Machine-learning estimates, not calculations

When orthorhombic HfGe₂ (010) on trigonal PtSe₂ (0001) is calculated with ML-estimated r2SCAN+rVV10, the work of separation is 1.27 J/m².